Neural-network predictions (not calculations).

According to ML-HSE, amorphous Al74As26 oxide (remark: a learned potential made the glass) has an estimated gap with tail states of 4.89 eV.